ML estimates for known or invented materials (not simulated directly)

At the ML-r2SCAN+rVV10 with HSE06 band edges level, a rhombohedral CaPdF₆ (011̄2)/cubic GaAs (110) stack shows a conduction band offset (CaPdF₆ relative to GaAs) of -0.59 eV.
According to ML-r2SCAN+rVV10, chalcopyrite SnMgSb₂ has a total magnetic moment per atom of 0.000 μ_B/atom.
At the ML-r²SCAN level, InSeO₃H (space group P1̄, #2) shows a vibrational Helmholtz energy A_vib at 50 K of 101.4 meV/atom.
According to ML-r2SCAN+rVV10, NaAsS₂ (space group R3̄, #148) (at 300 K) has a lattice contribution to the thermal diffusivity of 0.84 mm²/s.
According to ML-r²SCAN, Hf₂Th₃Re₄Si₅Ni₉ (space group Fmmm, #69) has a volume-specific absorption cross-section σ_abs/V of a small sphere in H₂O (700–1350 nm) of 4.34 μm²/μm³.
According to ML-r²SCAN, B2SeS2 (space group I41md) (at 300 K) has a v_median of heat-carrying phonons of 3.60 km/s.
At the ML-r2SCAN+rVV10 shifted to the HSE06 gap level, MgHgGeS4 (space group P1) shows a refractive index at 589 nm of 2.49.
According to ML-r²SCAN, Sr9Y3Pt2C8 (space group P4mm) has a minimum unscreened ħω_p over polarizations of 0.65 eV.